Machine-learning estimates, not calculations

crystal  space group  case  method  remark  (−1/−3) charge transition level below the CBM [eV]
monoclinic ZrO2  P21/c  C on Zr's site next to N on O's site  ML-predicted hybrid DFT (HSE06)  shallow levels aren't counted  0.78